CsRbLa2Si2O8 (P1, triclinic) was studied in ML-r²SCAN, where its shear elastic modulus equals 37.4 GPa.
Within ML-HSE06 with spin–orbit coupling, the GeSn (Sn fraction 0.125)/Si0.65625Ge0.25Sn0.09375 heterojunction, strained to Si0.5Ge0.5 (001) (remark: this method failed a lab check) is found to have a conduction-band offset (second layer minus the first layer) of -0.18 eV.